Estimates, from a fitted model

# ML-estimated fundamental band gap [eV]; ML-estimated Debye characteristic temperature [K]; ML-estimated volume per atom [Å³]; ML-estimated thermal conductivity [W/(cm K)]; ML-estimated formation enthalpy [eV per atom]
EuScNaTe₃ 1.3, 179, 30.6, 0.0097, -1.53
GdLa(NbO₄)₂ 4.6, 383, 13.34, 0.0267, -3.40
Ga₂BaO₄ 5.0, 356, 15.55, 0.0367, -2.59
orthorhombic CrSbS₄ (Cmcm) 1.0, 262, 20.5, 0.0253, -0.50
N0.85Si0.15 5.5, 341, 15.51, 0.099, 0.29
Dy2CN3Cl 3.8, 281, 16.62, 0.0400, -1.58
Tb₂O₂(GeN₂) 3.3, 363, 14.85, 0.051, -2.28
Li₁₁ZrBr₃O₁₅ 4.9, 453, 10.97, 0.0145, -1.67
monoclinic Ge₀.₁Ti₀.₉O₂ (P2₁/c) 3.2, 686, 10.62, 0.0408, -3.14
Ag₂SiP₂ 1.2, 262, 18.11, 0.0163, -0.14
CuGa0.7Al0.3O2 2.6, 509, 10.94, 0.050, -1.82
S₂Sb 1.7, 218, 23.6, 0.0202, -0.25
K₂Ta₄Se₄O₁₉ 4.1, 296, 15.39, 0.0201, -2.12
Cs₉La₃MnSn₃S₁₆ 2.5, 174, 32.0, 0.0057, -1.52
Cs₂NaPrBr₆ 5.2, 141, 37.3, 0.00462, -2.17
Ge0.77Sn0.23S 1.4, 251, 21.7, 0.0101, -0.40
In₁.₉Cu₀.₁S₂.₉₅ 2.0, 250, 23.1, 0.0179, -0.71
Al₀.₉₇In₀.₀₃N 5.7, 904, 10.58, 0.414, -1.58
K₄Sm₃GaSe₈ 2.4, 204, 29.2, 0.0102, -1.75
Ti₀.₀₆Zr₀.₉₄Se₂O₈ 4.2, 369, 13.59, 0.0298, -1.55
Lu₂MgO₄ 5.7, 420, 12.90, 0.0452, -3.62
monoclinic TmAlTe₃ (Cc) 1.3, 172, 32.4, 0.0103, -1.07
Zn₀.₄Ba₀.₆S 3.2, 264, 25.9, 0.0115, -1.87
Ba₂Ge₀.₈Sn₀.₂Se₄ 2.1, 178, 30.8, 0.0069, -1.54
tetragonal SrMgSCl (P4/nmm) 3.0, 307, 22.8, 0.112, -2.14
AgCu₂TaS₃.₉₈Te₀.₀₂ 2.7, 218, 21.9, 0.0216, -0.66
CsPbBr₂.₆₇Cl₀.₃₃ 2.4, 123, 38.4, 0.00260, -1.44
Cs0.4Rb0.6CaBr3 6.3, 151, 36.3, 0.0064, -2.28
tetragonal SrMgSbF (P4/nmm) 1.6, 294, 23.7, 0.0259, -2.08
KAg2SbO3 2.6, 192, 18.07, 0.0069, -1.08
Cs₂HfSeO₆ 4.4, 291, 17.77, 0.0173, -2.19
Hg₀.₈₈Ge₀.₁₂S 1.5, 157, 23.9, 0.0056, -0.27